{"compound": "Rh3BTe", "space_group": "P-1", "method": "ML-r2SCAN meta-GGA", "highest plasma frequency ωp in any direction [eV]": 3.5}
{"compound": "Bi6Rh5Ga intermetallic", "space_group": "Cmmm", "method": "ML-r2SCAN meta-GGA", "highest plasma frequency ωp in any direction [eV]": 3.8}